The numbers that follow are not calculations or measurements: all are machine-learned estimates of what the specified method would give. Some random noise has been added.

Density functional theory with surrogate r2SCAN puts the relaxed interfacial work of separation for Ru(0001) on B-ended aluminium diboride-type ScB2(11-21) with O at an areal density of 9.5 nm^-2 where the two meet (remark: not checked against measurements) at 1.0 J/m2.
Modelling the Al(001)-on-ZrO2(100) (polar orthorhombic hafnia structure) interface carrying 1.1e15 atoms/cm² of Si (remark: not checked against measurements) with surrogate r2SCAN, one finds that the relaxed separation work is 0.86 J/m2.
Entry for Ti-ended TiB2(0001) (aluminium diboride structure) covered first with H impurities at 4.2e14 cm⁻² and then with Al(001) (remark: not checked against measurements): surrogate r2SCAN interfacial work of separation = 3.14 J/m2.
Method: surrogate r2SCAN+rVV10; property: separation energy per unit area (after relaxation, impurity kept on the side that minimizes the energy); structure: the AgMg(110)-on-rhombohedral MoB2-type MoB2(10-14) interface carrying 8.6 Cl atoms per square nanometre (remark: this method has passed no lab check, and failed one on pairs that react); value: 0.7 J/m2.
The entry for the In(101)/VC(001) (rock salt structure) interface with a sheet density of 2.3e14 C atoms per cm² (remark: not checked against measurements) records the surrogate r2SCAN impurity-modified work of separation as about 0.5 J/m².
For Mo(110) on B-ended aluminium diboride-type TiB2(0001) with 11.1 atoms/nm² of Cl where the two meet (remark: this method has passed no lab check, and failed one on pairs that react), the film-substrate work of separation (including relaxation, with the impurity remaining on the surface where it is more stable) at the surrogate r2SCAN+rVV10 level of theory is 0.71 J/m².
The table lists the surrogate r2SCAN relaxed work of separation (cost per unit area of detaching the film, with the impurity on the more favourable face) for the Mo(110)/A-type sesquioxide-type La2O3(0001) junction incorporating 12.2 atoms of S per square nanometre (remark: not checked against measurements) as 0.34 J/m2.
With exchange and correlation described by surrogate r2SCAN+rVV10, the work of separation (relaxed separated slabs minus the joined interface, per unit area, with the impurity on its preferred side) for an overlayer of Ti(0001) on WC-ended W2C(110) (ζ-Fe2N structure) with 2.5 Mg atoms per square nanometre at the buried interface (remark: this method has passed no lab check, and failed one on pairs that react) is 4.8 J/m2.
Applied to the Ca(001)-on-aluminium diboride-type ScB2(10-11) interface carrying F at 9.6 atoms per nm² (remark: this method has passed no lab check, and failed one on pairs that react), surrogate r2SCAN+rVV10 gives the interfacial work of separation as 1.58 J/m².
As for the Al(111)/TaSi2(11-21) (C40 structure) junction incorporating F at a dose of 5.2e14 cm^-2 (remark: not checked against measurements), the relaxed work of separation with surrogate r2SCAN comes out at 1.29 J/m².
Surrogate r2SCAN | HfO2(110) (polar orthorhombic hafnia structure) covered first with C at an areal density of 4.8 nm^-2 and then with Bi(0001) (remark: not checked against measurements) | relaxed separation energy per unit area | 0.0 J/m²
The value we adopt for the surrogate r2SCAN+rVV10 work of separation after relaxation of Sn(100) deposited over 7.3 atoms of Cl per square nanometre on ZrN(110) (rock salt structure) (remark: this method has passed no lab check, and failed one on pairs that react) is 0.3 J/m2.
With surrogate r2SCAN+rVV10, the work of adhesion (energy per area to part the interface into relaxed surfaces, leaving the impurity where the energy is lower) for Ag(001) on rutile-type SnO2(110) with a sheet density of 1.4e15 H atoms per cm² trapped beneath the film (remark: this method failed a lab check: a work of adhesion's change between two substrates) is 0.3 J/m2.
Checked the surrogate r2SCAN relaxed work of separation (cost per unit area of detaching the film, with the impurity on the more favourable face) for an interface holding O at 0.89 monolayer coverage between Pt(001) and delafossite-type PtCoO2(01-12) (remark: not checked against measurements) and got about 1.39 J/m2.
